Properties predicted by machine learning for known or invented materials:

Within ML-HSE06, UTeH₂Pb₂O₉ in Pbca, no. 61 is found to have a predicted band gap of 3.51 eV.

YbGa7FeCoRh2 in P1 was studied in ML-HSE06, where its predicted band gap equals 0.00 eV.